Output of a DFT surrogate (not simulated directly).

At the ML-r²SCAN+rVV10 with HSE06 band edges level, SrMoO4(112) with a Cd(0001) overlayer shows an electron barrier of 0.9 eV. At the ML-r²SCAN+rVV10 level, the TaAs2(20-1) (C2/m)/TiGa3(001) (I4/mmm) interface, coincidence cell 4 (remark: this method failed a lab check) shows a work of separation of 2.5 J/m². According to ML-HSE06 + SOC, Si0.21875Ge0.78125/Ge0.90625Sn0.09375 on Si0.875Ge0.125(001) (remark: this method failed a lab check) has a hole barrier from the first layer into the second of -0.4 eV. According to ML-r2SCAN, Ag2CdSiSe4 in I-4, #82 has a static dielectric constant of 10. At the ML-r2SCAN level, ScPuSe4 in R-3m, #166 shows a predicted band gap of 0.0 eV. At the ML-r²SCAN+rVV10 with HSE06 band edges level, Na2Te(111) (Fm-3m) with a NaF(100) (Fm-3m) overlayer shows a valence offset (film less substrate) of -4.5 eV. According to ML-r²SCAN+rVV10, CsRbAgAs in P2/m, #10 has a hole mass of 2.3 m_e. According to ML-r²SCAN with HSE06 band edges, oxygen incorporated on the arsenic sublattice in LuNiAs in F-43m, #216 (remark: further charges may be stable) has a transition level above valence band (+1/0) of 0.1 eV. At the ML-r²SCAN+rVV10 level, O-terminated PdCoO2(0001) with a Cu3Au(111) overlayer (remark: this method failed a lab check) shows a work of separation of 2.6 J/m². According to ML-r2SCAN, Sc6MgIr5 in Immm, #71 has a plasma frequency of 3.1 eV. According to ML-r2SCAN, an isolated Al solute atom in titanium in P63/mmc, #194 has a heat of solution from its element of -1.0 eV. According to ML-r²SCAN+rVV10 with HSE06 band edges, CaTe(100) (Fm-3m) with an YAlO3(001) (Pnma) overlayer has a valence offset (film less substrate) of -3.2 eV. At the ML-HSE06 level, Cu2CdSiSe2S2 in Fmm2, #42 shows a predicted band gap of 1.9 eV. According to ML-r2SCAN, Rb2Re2Se7 in C2/c, #15 has a shear modulus of 7 GPa. According to ML-r²SCAN+rVV10 with HSE06 band edges, W2C(010) (Pbcn) deposited on SnO2(101) (P42/mnm) (remark: this method failed a lab check) has an electron barrier of -0.1 eV. According to ML-r2SCAN, the (10-1) surface of LuZnGaO4 in P21/m (from the bulk band edges) has an ionization potential of 6.2 eV. According to ML-r2SCAN, Ca3Hg2O5 in C2/m, #12 has a mean electron effective mass of 0.7 electron masses. According to ML-r²SCAN+rVV10, 1L HfS2/Ni(100) has a unrelaxed work of separation of 1.8 J/m². At the ML-r²SCAN+rVV10 with HSE06 band edges level, HgCdTe2(100) (P-4m2) [zincblende (110)] with a ThOS(001) (P4/nmm) overlayer, coincidence cell 4 shows a valence offset (film less substrate) of -1.5 eV. At the ML-r2SCAN level, the (111) surface of Pd3Ge in Pm-3m shows a surface energy of 1.3 J/m². According to ML-r2SCAN, Co9Cd2Ga in P4/mmm, #123 has a formation energy of 0.1 eV per atom. At the ML-r2SCAN level, LaNiTeO6 in C2, #5 shows a shear modulus of 55 GPa. According to ML-r²SCAN+rVV10 with HSE06 band edges, CaF2(110) (Fm-3m) with a KNdS2(10-14) (R-3m) overlayer (remark: 4f levels left out) has a valence offset (film less substrate) of 4.5 eV. According to ML-r²SCAN+rVV10, Ti2N(110) with a Na(110) overlayer (remark: this method failed a lab check) has a work of separation of 1.2 J/m². At the ML-PBEsol+U level, SrLa2IrO6 in P21/c, #14 shows an electronic permittivity of 6.0. According to ML-r2SCAN, the ScCu–GaSb(001) interface has an interface energy of -0.5 J/m². At the ML-r2SCAN level, GeSSe in P-4b2, #117 shows an electronic permittivity by r2SCAN of 6.1. At the ML-r²SCAN+rVV10 level, a Ga4GeSb2Te(110) slab in I-42m, #121 (from the bulk band edges) shows an ionization potential of 4.8 eV. At the ML-r2SCAN level, LuAgTeSe in Cmce, #64 (at T = 300 K) shows an isotopically pure lattice thermal conductivity of 0.9 W/(m K). At the ML-HSE06 level, Cr4Re2Mo2N7 in P63/mmc shows a formation energy of -0.5 eV per atom. At the ML-r2SCAN level, amorphous Ta0.65Si0.35O2.33 (remark: a learned potential made the glass) shows a static dielectric constant of 11. At the ML-evGW0 level, AuGa3O6 in P21/c, #14 shows a predicted band gap of 3.9 eV.